Surrogate-model predictions

bixbyite In2O3, -3 state of Re(In) diffusing via V(In)
functional: ML-predicted r2SCAN
long-range migration barrier: 2.6 eV

A-La2O3, indium atom occupying a lanthanum site paired with a nitrogen atom occupying an oxygen site
functional: estimated HSE06
binding energy (positive if they attract) (between neutral defects): 0.28 eV

BAs, Ca interstitial in charge state +2, zinc-blende
functional: ML-r2SCAN
energy barrier for diffusion (excluding formation): 2.04 eV

GaP (F-43m), +1 state of the As_P-V_P pair, zinc-blende
functional: ML-estimated HSE06
activation energy for migration: 2.83 eV